All values below are estimates from a machine-learned model of what the named method would give, not calculations or measurements. Some random noise has been added.

Surrogate HSE06 binding energy E_b (neutral pair from neutral constituents, energy cost of separating the pair) for a Ta–Cu defect pair (Ta_i–Cu_Si) in zinc-blende SiGe (alloy in an ordered configuration): about 2.3 eV.
The surrogate r2SCAN+rVV10 result for the work of separation of the Re (0001)/X1 oxyorthosilicate-type La$_2$SiO$_5$ (-101) interface after the addition of chlorine at 11.0 atoms per nm² (remark: this method failed a lab check: a work of adhesion's change between two substrates) is 0.60 J/m2.
The binding energy (positive if they attract) (between neutral defects) for Sb on Al's site next to interstitial H in theta-Al2O3 (C2/m), according to surrogate HSE06, is 1.7 eV.
The complex binding energy (positive means attraction) for neutral pair from neutral constituents obtained with surrogate HSE06 for Sr on Ge's site next to interstitial Li in diamond-cubic Ge (Fd-3m) is about 1.68 eV.
Here the complex binding energy (neutral defects, energy released on pairing) for the Br_S–N_S complex in 2H-WS2 is given by surrogate HSE06 as 1.7 eV.
[surrogate HSE06] The complex binding energy (positive means attraction) for neutral pair from neutral constituents for Mg on Zn's site next to interstitial N in zinc-blende ZnS (F-43m) is 0.8 eV.
Surrogate HSE06 puts the association energy (isolated defects minus complex) for neutral defects for the palladium-hafnium pair (Pd_Si–Hfᵢ) in diamond cubic elemental silicon at about 1.8 eV.
Note that the surrogate HSE06 association energy (> 0 is attractive) for neutral defects for N-site Se adjacent to a Hf interstitial in β-silicon nitride (P63/m) is -0.4 eV.
For the complex formed by a missing O atom and an interstitial Co atom in cubic indium oxide, surrogate HSE06 gives the binding energy (isolated defects minus complex) for neutral pair from neutral constituents as 1.2 eV.
In the surrogate HSE06 description of Ge on Si's site next to interstitial Hf in ZrSiO4 (I41/amd), the pairing energy (positive = bound) for neutral pair from neutral constituents is 2.5 eV.
The segregation energy that surrogate r²SCAN assigns to fluorine at an interstitial site where RhSi (FeSi type) meets Si (110) (remark: an idealized interface) is -1.54 eV.
The surrogate HSE06 value of the pair binding energy (energy cost of separating the pair) for neutral pair from neutral constituents for a Zn vacancy adjacent to a Si-for-Zn substitution in ZnTe is about 2.8 eV.
In surrogate r²SCAN, the segregation energy associated with amorphous Hf$_{0.7}$Ga$_{0.3}$O$_{1.85}$ on SiGe$_3$ (001) with an extra silver atom between lattice sites at the interface (remark: an idealized interface; a learned potential made the glass) is -1.25 eV.
